Machine-learning estimates, not calculations

An Al atom occupying an In site next to a Sr atom occupying a Ga site in In0.5Ga0.5As, with In and Ga in alternate (001) planes (the real alloy is mostly random) was studied in surrogate HSE06, where its equilibrium binding energy at the conduction band's bottom equals 0.16 eV. The Zr_Ca substitutional defect and the W_Ca substitutional defect on neighbouring sites in cubic CaF2 was studied in ML-estimated HSE06, where its binding energy at E_F = the conduction band's bottom equals 0.98 eV. Within ML-predicted HSE06, Ba on Al's site next to Ge on Al's site in wurtzite AlN is found to have a pair binding energy (Ba_Al(+1) + Ge_Al(+1) → Ba_Al–Ge_Al(+2)) of -0.07 eV. Within surrogate HSE06, an extra Na atom between lattice sites as a nearest neighbour of Mn occupying one Ga site in wurtzite GaN is found to have a binding energy with pair and constituents neutral of 2.27 eV. The Y_In-V_In pair in zinc-blende InP was studied in ML-HSE06, where its binding energy of the neutral pair equals 0.24 eV. A complex of the O interstitial and the Fe interstitial at nearest-neighbour separation in cubic Sc2O3 (Ia-3) was studied in estimated HSE06 (remark: shallow levels aren't counted), where its thermodynamic charge transition level (-1/-2) from the valence band equals 4.65 eV. Within ML-predicted HSE06, niobium substituting for hafnium next to an extra, interstitial fluorine atom in monoclinic HfO2 (remark: shallow levels aren't counted) is found to have a ε(-1/-2) referenced to the valence band edge of 4.68 eV. Interstitially diffusing P carrying total charge -1 in BeO (P63mc) (wurtzite) was studied in ML-predicted r2SCAN, where its migration energy equals 1.29 eV. Barium in place of one silicon atom paired with interstitial chromium in α-quartz SiO2 was studied in ML-predicted HSE06 (remark: shallow levels aren't counted), where its thermodynamic -1/-2 level above the valence band equals 7.03 eV. Within surrogate r2SCAN, the +1 state of W interstitial in In2O3 (Ia-3) (bixbyite) is found to have an activation energy for migration of 1.45 eV. The +1 state of Ga on O moving with a neighbouring V_O in GeO2 (α-quartz) was studied in ML-r2SCAN, where its activation energy for migration equals 3.09 eV. A complex of an interstitial C atom and a vacant S site at nearest-neighbour separation in cubic ZnS was studied in ML-estimated HSE06 (remark: shallow levels aren't counted), where its +2/0 level, VBM-referenced equals 1.29 eV.